Machine-learning estimates, not calculations

an AgInS2 (110)/ZnSe (110) junction was studied in ML-predicted r2SCAN+rVV10, where its work of separation equals 1.1 J/m². a NiAs (10-10)/NaNO3 (0001) junction was studied in ML-predicted r2SCAN+rVV10 (remark: this method failed a lab check: work of separation), where its work of separation equals 0.22 J/m². Within ML-predicted r2SCAN+rVV10, a Pt (110)/Au2O3 (110) junction (remark: this method failed a lab check: work of separation) is found to have a work of separation of 3.33 J/m². Within ML-predicted r2SCAN+rVV10, a Hf3Ge2 (110)/SrF2 (111) junction (remark: this method failed a lab check: work of separation) is found to have a work of separation of 0.98 J/m².